Compound & Space group & System & Theory & Remark & Result \\
\hline
(NH$_4$)$_2$Ni(H$_2$P$_2$O$_7$)$_2$·2H$_2$O & No. 2 & - & ML-r²SCAN+U+rVV10 & - & electron band mass 36 mₑ \\
Al(111) on Sr-ended SrZrO3(101) (orthorhombic perovskite structure) & - & - & ML-r²SCAN+rVV10 with HSE06 band edges & - & E$_c$ − E$_F$ at the interface 0.88 eV \\
LuPd4As2 & P42/mnm & Pd migration by the interstitial mechanism, path: the easiest & ML-r²SCAN on a learned potential's paths & - & activation energy for migration 0.44 eV \\
rhodium platinum antimonide RhPtSb & No. 156 & - & ML-r2SCAN & - & bulk modulus 180 GPa \\
K$_3$MgHPb$_2$Cl$_9$ & No. 2 & - & ML-r²SCAN+rVV10 & - & estimated E$_{gap}$ 3.62 eV \\
ordered Ga$_{0.5}$In$_{0.5}$As & No. 160 & Sn$_\text{Ga}$ defect & ML-HSE06 & further charges may be stable & (+/0) level relative to the valence band maximum 0.54 eV \\
1L-α-In$_2$Se$_3$ (octahedral In down)/TaSe$_2$ & - & - & ML-r²SCAN+rVV10 with HSE06 band edges & this method failed a lab check & E$_c$ − E$_F$ at the interface 0.25 eV \\
TlAlSe3 & Pnma & - & ML-r²SCAN+rVV10 & - & effective hole mass 0.86 mₑ \\
AgInSe2 & I-42d & Cl on Se's site & ML-r²SCAN+rVV10 with HSE06 band edges & further charges may be stable & (+/0) level relative to the valence band maximum 0.91 eV \\
Zr5Pd4Al & P4/m & - & ML-r2SCAN & - & electrical resistivity at 300 K 76 μΩ cm \\
Sc$_3$Sb$_2$O$_{12}$F$_6$ & No. 147 & - & ML-r²SCAN+rVV10 & - & ΔH$_f$ -2.35 eV/atom \\
I4/mmm In(101) on P-3m1 Ag2F(01-11) & - & - & ML-r²SCAN+rVV10 & this method failed a lab check & interface separation energy 1.29 J m-2 \\